Machine-learning estimates for materials that may not exist (not calculations).

When Mg5B2 (Cmmm) is calculated with ML-DFT-PBEsol, the resistivity at 300 K is 9.3 μΩ cm.

We ran ML-DFT (r2SCAN) on HfZrGa2Ge2 (P6_222) and found that its resistivity at 300 K is 22.0 μΩ cm.

We ran ML-DFT-PBEsol on CaRh2AuB (P3m1) and found that its resistivity at 300 K is 16.1 μΩ cm.

When Yb3Co2Sb6H6 (P1) is calculated with ML-DFT-PBEsol, the resistivity at 300 K is 67 μΩ cm.

When Sc2Ga5Pd2Ru3 (F-43m) is calculated with ML-DFT (r2SCAN), the resistivity at 300 K is 43.2 μΩ cm.

We ran ML-DFT (r2SCAN) on SnRu3 (P6_3/mmc) and found that its resistivity at 300 K is 54 μΩ cm.

We ran ML-DFT (r2SCAN) on Mn3Ni (Pmmn) and found that its resistivity at 300 K is 39.4 μΩ cm.

We ran ML-PBEsol with spin–orbit coupling on Y5Cu4Ni6Sn10 (C2/c) and found that its resistivity at 300 K is 33.4 μΩ cm.